Q: What does ML-DFT-r2SCAN give for Ni2Cu3Cr4O12(121) (I4_1/a, No. 88)?
A: The surface energy σ is 1.44 J/m^2.

Task: estimate the ML-DFT-r2SCAN result for Co4Si3Te24Ir (Pmm2, No. 25).
Answer: estimated band gap 0.00 eV

Q: What does ML-r²SCAN+rVV10 give for Cd7BeSe8 (F-43m, No. 216)?
A: The bulk modulus is 56 GPa.

Q: What does ML-r²SCAN+rVV10 on a learned potential's paths give for interstitial lanthanum diffusion in Bi3AgLa5 (P6_3/mcm, No. 193) (path: the easiest)?
A: The migration energy ΔE_m is 0.50 eV.